Estimates, from a fitted model

# ML-estimated S-wave velocity [km·s⁻¹]; ML-estimated thermal conductivity [W/(m K)]; ML-estimated melting point T_m [K]; ML-estimated atomic volume Ω [Å³]
GaKO7P2 (space group C2, no. 5) = 3.26, 2.30, 1200, 13.1
Ag2S0.92Se0.08 = 1.14, 0.278, 1000, 19.3
Ga0.94In0.06As = 2.86, 15.8, 1400, 23
Mn2.99Y0.01Sb1.5P0.5 (space group P-3m1, no. 164) = 2.19, 2.77, 1200, 17.6
CoGaMg = 2.86, 15.5, 1100, 15.1
CGe4 = 3.57, 21.0, 1100, 17.8
Mn2Fe1.6Co0.4P2 = 3.73, 3.70, 1500, 11.8
Ag2O4PtZn = 1.83, 3.22, 1300, 13.1
thallic chloride (TlCl3) = 1.20, 0.77, 440, 29
Pb2.98S1.6Te2.4 = 1.48, 0.73, 940, 31
K4Ti3Te8.82F0.18 = 1.53, 0.61, 990, 33
Zr1.12Ir0.588Ni0.392Sb0.9 (space group F-43m, no. 216) = 2.66, 5.5, 1900, 20
CoSiRh (space group P-62m) = 3.18, 8.4, 1600, 12.1
V3O = 3.84, 12.3, 2000, 11.5
Ge0.97Bi0.03Te = 1.88, 1.71, 870, 27
AlCHf3N = 3.42, 17.5, 2700, 14.6
La0.02Mg2.98Sb2 = 1.97, 1.61, 1300, 26
AgBiS4Sn = 1.88, 0.59, 980, 23
Be3Bi2 (space group P-3m1, no. 164) = 1.94, 7.1, 1100, 18.8
Mn3Te0.6Se0.4 = 2.29, 2.94, 1300, 16.4
As3In2Na3 = 2.00, 1.84, 1100, 25
elemental fluorine (F) = 1.38, 2.33, 78, 15.2
Ag4KN3Pt = 1.63, 1.61, 940, 16.8
Na4Sr3Ge2N6 (space group C2/m) = 3.23, 3.45, 1400, 15.3
Hf3Li2O7 = 3.15, 4.27, 2200, 11.6
Mg2.99Y0.01Sb1.9Bi0.1 = 1.92, 1.41, 1200, 26
boron bismuthide (BBi) = 2.52, 83, 1000, 20
Cu0.9Ag0.1AlS2 = 3.05, 2.34, 1500, 18.7
Al8Ni6Yb3 = 3.19, 27.5, 1500, 15.8
Ba2Fe4O5SiTe3 = 2.31, 1.73, 1500, 19.9
Ag3Na3Nb2Se8 = 1.43, 0.71, 920, 27